Within ML-r2SCAN+rVV10, amorphous Sn5Te84S11 (remark: a learned potential made the glass) is found to have a mass density of 5.55 g/cm^3.

Within ML-r2SCAN meta-GGA, amorphous Zr81B10Co9 (remark: a learned potential made the glass) is found to have a mass density of 6.57 g/cm^3.

amorphous Ta41Co36Mg23 oxide was studied in ML-r2SCAN+rVV10 (remark: a learned potential made the glass), where its mass density equals 6.57 g/cm^3.

Hf0.6Zr0.33Si0.07Ox glass was studied in ML-r2SCAN+rVV10 (remark: a learned potential made the glass), where its mass density equals 7.70 g/cm^3.

Within ML-r2SCAN+rVV10, Se0.71Ag0.2In0.09 glass (remark: a learned potential made the glass) is found to have a mass density of 5.71 g/cm^3.

Within ML-r2SCAN+rVV10, amorphous Au80W11S9 oxide (remark: a learned potential made the glass) is found to have a mass density of 7.82 g/cm^3.

Within ML-r2SCAN+rVV10, Al0.84W0.09Ga0.07Ox glass (remark: a learned potential made the glass) is found to have a mass density of 3.91 g/cm^3.

Within ML-r2SCAN+rVV10, silicon boron oxynitride glass (Si0.67B0.33O1.357N0.318) (remark: a learned potential made the glass) is found to have a mass density of 2.20 g/cm^3.

In0.57Bi0.23Si0.2O1.6 glass was studied in ML-r2SCAN+rVV10 (remark: a learned potential made the glass), where its mass density equals 6.53 g/cm^3.

In0.9Ta0.1Ox glass was studied in ML-r2SCAN+rVV10 (remark: a learned potential made the glass), where its mass density equals 7.09 g/cm^3.

Within ML-r2SCAN+rVV10, amorphous Fe89Ge11 oxynitride with 50% N (remark: a learned potential made the glass) is found to have a mass density of 5.24 g/cm^3.

La0.57Ti0.3Ba0.13O1.59 glass was studied in ML-r2SCAN+rVV10 (remark: a learned potential made the glass), where its mass density equals 5.52 g/cm^3.

glassy aluminum-tungsten (80 at.% Al and 20 at.% W) was studied in ML-r2SCAN meta-GGA (remark: a learned potential made the glass), where its mass density equals 6.21 g/cm^3.

Within ML-r2SCAN+rVV10, amorphous Ti78Cu22 oxide (remark: a learned potential made the glass) is found to have a mass density of 4.23 g/cm^3.

Sb0.52As0.25Zr0.23 glass was studied in ML-r2SCAN+rVV10 (remark: a learned potential made the glass), where its mass density equals 6.21 g/cm^3.

Within ML-r2SCAN meta-GGA, amorphous Fe58B24Zr18 (remark: a learned potential made the glass) is found to have a mass density of 7.02 g/cm^3.

Within ML-r2SCAN+rVV10, Al0.75Si0.15Zr0.1O1.63 glass (remark: a learned potential made the glass) is found to have a mass density of 3.33 g/cm^3.

Within ML-r2SCAN meta-GGA, glassy Ti0.46Fe0.34Ta0.2 (remark: a learned potential made the glass) is found to have a mass density of 8.37 g/cm^3.

Within ML-r2SCAN meta-GGA, palladium-silicon glass (25 at.% Pd and 75 at.% Si) (remark: a learned potential made the glass) is found to have a mass density of 4.80 g/cm^3.

Within ML-r2SCAN+rVV10, zirconium silicon oxynitride glass (Zr0.75Si0.25O1.085N0.61) (remark: a learned potential made the glass) is found to have a mass density of 4.96 g/cm^3.

Within ML-r2SCAN+rVV10, amorphous N51Si26Ta14La9 oxide (remark: a learned potential made the glass) is found to have a mass density of 4.15 g/cm^3.

glassy Ca0.76Zr0.15Mg0.05La0.04 was studied in ML-r2SCAN meta-GGA (remark: a learned potential made the glass), where its mass density equals 2.20 g/cm^3.

Bi0.42In0.41Sn0.09Hf0.08O1.59 glass was studied in ML-r2SCAN+rVV10 (remark: a learned potential made the glass), where its mass density equals 7.77 g/cm^3.

Within ML-r2SCAN+rVV10, Zr0.59Y0.21Nb0.2O1.99 glass (remark: a learned potential made the glass) is found to have a mass density of 5.35 g/cm^3.

amorphous Sr43Ti30Al27 oxynitride with 50% N was studied in ML-r2SCAN+rVV10 (remark: a learned potential made the glass), where its mass density equals 3.98 g/cm^3.

a-TeO<sub>2</sub>-TiO<sub>2</sub>-PbO-Bi<sub>2</sub>O<sub>3</sub> (31.7 mol% TiO<sub>2</sub>, 18 mol% PbO and 5.8 mol% Bi<sub>2</sub>O<sub>3</sub>, balance TeO<sub>2</sub>) was studied in ML-r2SCAN+rVV10 (remark: a learned potential made the glass), where its mass density equals 5.99 g/cm^3.

Nb0.52Zr0.35Si0.13O2.26 glass was studied in ML-r2SCAN+rVV10 (remark: a learned potential made the glass), where its mass density equals 4.48 g/cm^3.

Te0.6B0.19Se0.13Ta0.08 glass was studied in ML-r2SCAN+rVV10 (remark: a learned potential made the glass), where its mass density equals 5.32 g/cm^3.

glassy Zr0.64Si0.36 was studied in ML-r2SCAN meta-GGA (remark: a learned potential made the glass), where its mass density equals 5.75 g/cm^3.

Within ML-r2SCAN+rVV10, Nb0.56Si0.3Al0.14O2.21 glass (remark: a learned potential made the glass) is found to have a mass density of 3.46 g/cm^3.

Within ML-r2SCAN+rVV10, La0.52Hf0.42Ti0.06O1.74 glass (remark: a learned potential made the glass) is found to have a mass density of 7.36 g/cm^3.

Within ML-r2SCAN meta-GGA, Mo0.56B0.37Si0.07 glass (remark: a learned potential made the glass) is found to have a mass density of 8.26 g/cm^3.